We used a machine-learned model to estimate what the named method would give for every value below; these are not calculations or measurements. Some random noise has been added.

ML-predicted HSE06 puts the pair binding energy for Sc occupying one In site immediately neighbouring one Re atom in place of a host In atom in InP (remark: all defects neutral) at about 0.2 eV.
For the Co interstitial and Be on the Zn sublattice in adjacent positions in the ZnS (F-43m) lattice (remark: all defects neutral), the defect-pair binding energy expected from ML-predicted HSE06 is 1.3 eV.
For substitutional Sb on the N site directly beside one Ni atom in place of a host Al atom in AlN, the pair dissociation energy (energy needed to split the neutral pair into isolated neutral defects) at the ML-predicted HSE06 level of theory is 3.5 eV.
The short answer is that the ML-predicted HSE06 association energy (energy released on pairing, with all species neutral) for the B interstitial as a nearest neighbour of Sb at a site normally held by Ga in β-Ga2O3 is about -0.28 eV.
[ML-predicted HSE06] The binding energy for a defect pair in CaF2 (Fm-3m) with the Zn-on-Ca substitution next to the Pt_i defect (remark: all defects neutral) is 3.4 eV.
Property: pair binding energy (energy of the isolated neutral defects minus that of the neutral pair); system: Zr at an interstitial site taken up by the S vacancy in MoS2 (P63/mmc); ML-predicted HSE06 value: 2.0 eV.
The defect-pair binding energy for the 1NN complex of Al occupying one W site with substitutional Pt on the W site in bulk 2H-WSe2 (remark: all defects neutral), according to ML-predicted HSE06, is 0.8 eV.
Method: ML-predicted HSE06; property: complex binding energy (sum of the two neutral formation energies minus that of the neutral pair); structure: Ga2O3 with one H atom in an interstitial position sitting right next to La on the Ga sublattice; value: 1.5 eV.
This section concerns S at a site normally held by O next to the H interstitial in Al2O3 (R-3c), whose pair stabilization energy (energy saved by combining two neutral defects into a neutral complex) in ML-predicted HSE06 is about 0.1 eV.
The short answer is that the ML-predicted HSE06 pairwise binding energy for an empty N lattice site and the Re_Ga substitutional defect on neighbouring sites in GaN (remark: all defects neutral) is 1.4 eV.
The ML-predicted HSE06 neutral-state binding energy for a pair of adjacent defects in tetragonal SrTiO3 comprising substitutional N on the O site and Y on the Sr sublattice is 2.17 eV.
